{"formula": "NbP(001)/Y2SiO5(20-1)", "xc": "ML-r2SCAN+rVV10 with HSE06 band edges", "remark": "this method failed a lab check", "Schottky barrier to the conduction band [eV]": 1.81}
{"formula": "La3CTe2", "sg": "C2/c, #15", "xc": "ML-HSE06", "estimated electronic band gap [eV]": 0.00}
{"formula": "Na3GeS3", "sg": "P21/c", "case": "(011) surface, from the bulk band edges", "xc": "ML-r2SCAN+rVV10", "ionization potential (IP) [eV]": 4.51}
{"formula": "CaAlIrS4", "sg": "Imma, #74", "case": "temperature: 300", "xc": "ML-r2SCAN", "average lattice thermal conductivity κL at 300 K without isotope scattering (Boltzmann transport equation, r2SCAN) [W/(m K)]": 6.4}
{"formula": "As-S-Sb glass (35 at.% S and 13 at.% Sb, balance As)", "xc": "an ML model of a learned potential", "volumetric mass density [g/cm^3]": 3.95}
{"formula": "C8H4Cl2N2", "sg": "C2/c, #15", "xc": "ML-r2SCAN+rVV10", "hole effective mass mp* [m0]": 4.6}
{"formula": "SiMgTaON glass (23 at.% Si, 16.3 at.% Mg, 2.5 at.% Ta, 37.2 at.% O and 20.9 at.% N)", "xc": "an ML model of a learned potential", "volumetric mass density [g/cm^3]": 3.24}
{"formula": "crystalline Ru3Ir/a-HfO2 stack, with 4.5 O/nm² at the interface", "xc": "ML-r2SCAN", "remark": "a learned potential made the glass", "ideal work of separation with unrelaxed surfaces [J m⁻²]": 1.75}